Values estimated by a neural network for real and hypothetical materials (not first-principles results).

MgTe0.25Se0.75–CdTe0.3125S0.6875 heterointerface, coherently strained to (001)-oriented Zn0.875Cd0.125Se by ML-HSE06 + SOC (remark: this method failed a lab check) -> electron barrier from the first layer into the second -1.1 eV